Note: every value here is a machine-learned estimate of the named method's result; none was calculated or measured. Some random noise has been added.

Checked the estimated HSE06 interstitial detachment energy (cost of moving the added interstitial far from the cluster, all species neutral) for an extra hydrogen atom between lattice sites added to a vacancy with three Be on neighbouring lattice sites in Si and got about 2.72 eV.
Using estimated r2SCAN, we find that the bulk-to-interface segregation energy for the Ti_i defect where PdGe meets Si(001) (remark: an idealized interface) is -1.72 eV.
In estimated HSE06, the binding energy of the added interstitial associated with a dopant-vacancy complex of composition Se4V in Si with the nitrogen interstitial attached (remark: all defects neutral) is -0.1 eV.
Note that the estimated r2SCAN minimum segregation energy (interface minus semiconductor interior, at the most favourable site) for an extra sodium atom between lattice sites at the interface that Si(110) forms with Sr₅Ge₃ (remark: an idealized interface) is about -1.5 eV.
Within the estimated r2SCAN approximation, the best-site segregation energy (interface minus semiconductor interior) for substitutional tin placed at the NbGe₂-on-Si(001) interface (remark: an idealized interface) takes the value -0.50 eV.
For the K(110)-on-GaN(10-10) interface carrying silicon at 10.9 atoms per nm² (remark: this method failed its lab check), we find the estimated r2SCAN+rVV10 relaxed adhesion energy (work per area to split the interface, minimized over which surface keeps the impurity) to be 1.4 J/m^2.
The estimated r2SCAN+rVV10 prediction for the interfacial work of separation of a film of Ni(111) on RuO₂(100) with a sheet density of 9.0e14 fluorine atoms per cm² at the interface (remark: this method has passed no lab check, and failed one on pairs that react) is 1.6 J/m^2.
The segregation energy for antimony occupying one Si site at an interface site in the LaGe/Si(111) stack (remark: an idealized interface), according to estimated r2SCAN, is about -1.58 eV.
The estimated r2SCAN prediction for the dopant segregation energy (positive if the dopant prefers the semiconductor interior to every interface site) of interstitial molybdenum where W meets Si(110) (remark: an idealized interface) is -1.3 eV.
